Q: What does ML-r2SCAN give for Ag₂Er₅SbS₁₀ in Immm, no. 71?
A: The incompressibility is 71 GPa.

Task: estimate the ML-r2SCAN result for TaLi in Imma, no. 74.
Answer: shear modulus 30 GPa

Q: What does ML-r²SCAN+rVV10 give for SrNa₂SCl₂ in Imm2, no. 44?
A: The incompressibility is 31 GPa.

Q: What does ML-HSE06 give for the (111̄) GeSi₂S₆ surface in C2/c, no. 15 (from the bulk band edges)?
A: The ionization energy is 6.8 eV.

Task: estimate the ML-r2SCAN result for La₂Rh₂Ni₃ in R3m, no. 160.
Answer: incompressibility 121 GPa

Q: What does ML-r²SCAN+rVV10 with HSE06 band edges give for a tetragonal MgF₂(100)/tetragonal YPO₄(110) junction?
A: The valence band offset ΔEv (positive if lower in the substrate) is -2.3 eV.

Task: estimate the ML-r2SCAN result for an amorphous SiO₂/HfO₂ stack with an oxide layer whose cations are 75% cerium and 25% dysprosium (remark: a learned potential made the glass; this method failed a lab check; the HfO2 is largely crystalline).
Answer: ΔVth -0.46 V

Q: What does ML-r²SCAN+rVV10 give for the tetragonal AuI(001)/cubic MgSe(100) interface (remark: this method failed a lab check)?
A: The ideal work of separation is 0.2 J m⁻².